Task: estimate the ML-r2SCAN+rVV10 result for MnVIr$_3$Se$_3$O$_9$F$_4$ (I4/mmm).
Answer: zero-point energy (ZPE) 61.6 meV/atom

Task: estimate the ML-r2SCAN+rVV10 result for BaSb$_2$S$_4$ (P1).
Answer: zero-point energy (ZPE) 30.1 meV/atom

Task: estimate the ML-r2SCAN meta-GGA result for CsLiZnSe2 (I-4m2).
Answer: zero-point energy (ZPE) 28.5 meV/atom

Task: estimate the ML-r2SCAN meta-GGA result for TbAgW$_2$O$_8$ (I$\bar{4}$).
Answer: zero-point energy (ZPE) 65.9 meV/atom